Output of a DFT surrogate for real and hypothetical materials (not simulated directly)

3C-SiC(001) covered by VRh3 / ML-r²SCAN / areal energy density of the interface: 1.38 J m-2
BeTe(110) covered by Fe3Si / ML-r²SCAN / areal energy density of the interface: 2.29 J m-2
NiB on 4H-SiC(000-1) / ML-r²SCAN / areal energy density of the interface: 1.45 J m-2
La2Ni3 on CdSe(0001) / ML-r²SCAN / areal energy density of the interface: -2.10 J m-2